Machine-learning estimates, not calculations

Formula & Method & Remark & Ideal work of separation [J/m^2] \\
\hline
tetragonal CoSn$_{2}$ (100)/cubic Cr$_{3}$Si (110) interface & surrogate r2SCAN+rVV10 & - & 3.78 \\
orthorhombic BaPd (010)/cubic PbTiO$_{3}$ (100) interface & surrogate r2SCAN+rVV10 & this method failed a lab check: work of separation & 1.14 \\
cubic HoS (100)/tetragonal YSi$_{2}$ (101) interface & surrogate r2SCAN+rVV10 & - & 1.45 \\
Cmcm YGe3(010) on P63/mmc AuSn(10-10) & surrogate r2SCAN+rVV10 & - & 1.84 \\
trigonal TiTe$_{2}$ (0001)/tetragonal Tb$_{2}$O$_{2}$Te (101) interface & surrogate r2SCAN+rVV10 & this method failed a lab check: work of separation & 0.5 \\
Sr (001)/lithiophosphate-type Li$_{3}$PO$_{4}$ (010) & surrogate r2SCAN+rVV10 & this method failed a lab check: a work of adhesion's change between two substrates & 0.4 \\
tetragonal PdHg (110)/hexagonal Zn (0001) interface & surrogate r2SCAN+rVV10 & - & 1.67 \\
K (110)/V-terminated aluminium diboride-type VB$_{2}$ (0001) & surrogate r2SCAN+rVV10 & this method has passed no lab check, and failed one on pairs that react & 0.82 \\